Predictions of a model fitted to DFT for real and hypothetical materials

With ML-r²SCAN, we obtain for TiW₂C (Cmcm) a daylight transmission at 10 nm thickness of 18.5 %.

Calculations on YGaB6 (P63/mmc) with ML-r²SCAN yield a daylight transmission at 10 nm thickness of 44.3 %.

With ML-r²SCAN, we obtain for Cu2ZrSn (Cmcm) a daylight transmission at 10 nm thickness of 21.6 %.

With ML-r2SCAN+rVV10, we obtain for La₂CuNiSb₂ (P6₃/mmc) a daylight transmission at 10 nm thickness of 33.0 %.

With ML-r²SCAN, we obtain for La₃Ta₁₄Al₂Ag₂Bi₄ (P3m1) a daylight transmission at 10 nm thickness of 22.8 %.

With ML-r²SCAN, we obtain for V6TiFe (Cmmm) a daylight transmission at 10 nm thickness of 17.9 %.

Calculations on Ir₃BiP (Immm) with ML-r²SCAN yield a daylight transmission at 10 nm thickness of 19.5 %.

Calculations on La3IrPd2 (P21/m) with ML-r²SCAN yield a daylight transmission at 10 nm thickness of 26.2 %.